Compound, Symmetry, System, Method, Result
Ga2AsS4, "P-1, triclinic", temp. 300 K, ML-r2SCAN+rVV10, κ_L (isotopically pure) 2.78 W m⁻¹ K⁻¹
Na2PtC2, "P-3m1, trigonal", temp. 300 K, ML-r2SCAN, κ_L (isotopically pure) 8.9 W m⁻¹ K⁻¹
ordered In0.25Ga0.75Se, "P3m1, trigonal", -, ML-r2SCAN+rVV10, "isotopically pure average lattice thermal conductivity at 300 K (r2SCAN, BTE) 11.8 W m⁻¹ K⁻¹"
Sr2Li(PO4)2, P321, at 300 K, ML-r2SCAN, κ_L (isotopically pure) 1.31 W m⁻¹ K⁻¹
CdAl4As4S, "I-4, tetragonal", temperature: 300, ML-r2SCAN+rVV10, "isotopically pure average lattice thermal conductivity at 300 K (r2SCAN, BTE) 11.9 W m⁻¹ K⁻¹"
Ba6Al3In3As10, "C2/c, monoclinic", -, ML-r2SCAN, "isotopically pure average lattice thermal conductivity at 300 K (r2SCAN, BTE) 0.83 W m⁻¹ K⁻¹"
NaCuS2, "Cmcm, orthorhombic", temp. 300 K, ML-r2SCAN, κ_L (isotopically pure) 2.46 W m⁻¹ K⁻¹
RbYSe2, "P6_3/mmc, hexagonal", temp. 300 K, ML-r2SCAN, κ_L (isotopically pure) 3.5 W m⁻¹ K⁻¹
Cs6Hf3Sc8Ti3O27, C2/m, -, ML-r2SCAN, "isotopically pure average lattice thermal conductivity at 300 K (r2SCAN, BTE) 4.0 W m⁻¹ K⁻¹"
CdZnB2As4, "P2_12_12, orthorhombic", temperature: 300, ML-r2SCAN, "isotopically pure average lattice thermal conductivity at 300 K (r2SCAN, BTE) 4.4 W m⁻¹ K⁻¹"
LiRaP, P1, at 300 K, ML-r2SCAN, κ_L (isotopically pure) 1.60 W m⁻¹ K⁻¹
Pb4SnTi3O12, "I4mm, tetragonal", temp. 300 K, ML-r2SCAN, κ_L (isotopically pure) 2.21 W m⁻¹ K⁻¹